Estimated by a model fitted to DFT

| Formula | System | Method | Result |
|---|---|---|---|
| alpha-quartz SiO2 | complex of Y at a site normally held by Si and O on the Si sublattice at nearest-neighbour separation | ML-predicted HSE06 | complex binding energy for total charge -2 1.02 eV |
| 4H-SiC | Pt_C-Si_C pair | ML-estimated HSE06 | binding energy (positive if they attract) (Pt_C(-1) + Si_C(0) → Pt_C–Si_C(-1)) 0.28 eV |